Estimates, from a fitted model

# ML-estimated band gap [eV]; ML-estimated atomic volume [Å³/atom]; ML-estimated energy of formation [eV/atom]
CaTa3.5Sb0.5O11: 4.3 12.70 -3.1
MoP2O6: 3.2 13.06 -2.2
Ag3Cd2In3S8: 1.9 24.4 -0.58
Co1.82Fe1.18O4: 1.5 10.01 -1.5
SrCu2Se2: 2.0 20.8 -1.0
Gd0.55Bi1.45Se3: 0.52 27.8 -0.78
Y2Ge2S5: 1.9 22.4 -1.4
Sn0.99Ba0.01PbS3: 1.0 23.4 -0.55
BaAlBrO2: 5.9 20.5 -3.1
Tl0.8Na0.8Sn0.2Se2: 1.5 27.5 -0.60
CsLaZnSe3: 2.8 32.0 -1.7
Ge0.41Pb0.59Se: 0.66 26.8 -0.42
RbBiO3: 2.3 17.67 -1.3
Ir2Se3: 0.9 18.23 -0.37
SrMn(SiS3)2: 3.0 22.0 -1.3
Tl3Sn2PS6: 2.0 26.5 -0.42
Cs0.46Rb0.54PbI3: 2.0 44.4 -1.0
NaGaSi3Se8: 2.8 25.7 -0.72
BaLiB5O9: 5.6 10.94 -2.8
Ga0.73In0.27As0.76Sb0.24: 0.73 25.3 -0.32
HgO0.9S0.1: 2.1 17.35 -0.56
CuIn0.51Al0.49Te2: 1.4 28.2 -0.40
Ru0.9Mn0.1S2: 1.2 15.09 -0.67
Mn2Ru2O7: 0.54 10.32 -1.5